Estimated by a model fitted to DFT

At the ML-r2SCAN+rVV10 level, P6/mmm TaB2(10-11) on P63/mmc BaAgSb(11-20) (remark: this method failed a lab check: work of separation) shows a work of separation of 1.4 J/m². According to ML-r2SCAN+rVV10, Re(10-10) [P63/mmc] with a CoSi(100) [P213] overlayer has a work of separation of 4.61 J/m². According to ML-r2SCAN+rVV10, a film of Li(110) on Si3N4(0001) (β-silicon nitride type) (remark: this method failed its lab check) has a work of separation of 2.29 J/m². According to ML-r2SCAN+rVV10, MgAl2O4(100) [Fd-3m] with a WN(10-10) [P-6m2] overlayer (remark: this method failed a lab check: work of separation) has a work of separation of 1.17 J/m². According to ML-r2SCAN+rVV10, Ta3B2(100) [P4/mbm] with a MgAu(110) [Pm-3m] overlayer has a work of separation of 2.79 J/m². At the ML-r2SCAN+rVV10 level, TaVO5(010) [Pnma] with an YPO4(100) [I41/amd] overlayer shows a work of separation of 0.94 J/m². According to ML-r2SCAN+rVV10, ZrO2(110) [Fm-3m] with a Zr2Se(100) [Pnnm] overlayer (remark: this method failed a lab check: work of separation) has a work of separation of 1.49 J/m². According to ML-r2SCAN+rVV10, a film of Zn(0001) on Si-ended X1 oxyorthosilicate-structured La2SiO5(010) (remark: this method failed a lab check: a work of adhesion's change between two substrates) has a work of separation of 0.51 J/m².